Estimated by a model fitted to DFT

crystal; theory; remark; work of separation [J/m2]
cubic PrB₆(111) on top of tetragonal TaO₂(100); ML-estimated r2SCAN+rVV10; -; 1.6
hexagonal NbSi₂(101̄0) on top of cubic Fe(110); ML-estimated r2SCAN+rVV10; -; 4
cubic Sc₃InN(100) on top of cubic ZnS(110); ML-estimated r2SCAN+rVV10; this method failed a lab check: work of separation; 1.53
cubic YH₂(111) on top of cubic YSb(100); ML-estimated r2SCAN+rVV10; -; 1.27
FeB-type ZrGe(001) on top of antifluorite Ir₂P(110); ML-estimated r2SCAN+rVV10; -; 3.19
P-3m1 Ni2In3(01-11) on I4/mmm Ba2ZrO4(001); ML-estimated r2SCAN+rVV10; this method failed a lab check: work of separation; 0.84
trigonal CaCd₂P₂(101̄1) on top of trigonal La₂O₂Se(011̄1); ML-estimated r2SCAN+rVV10; -; 1.16
P63/mmc Hf(10-10) on Pnma MoGe2(001); ML-estimated r2SCAN+rVV10; -; 3.99